Estimates from a network trained on simulations (not calculations)

The Ru–Y antisite pair in RuY3 (space group No. 62) (charge: 0) was studied in ML-r2SCAN meta-GGA, where its energy required to interchange two atoms on nearby lattice sites equals 4.52 eV.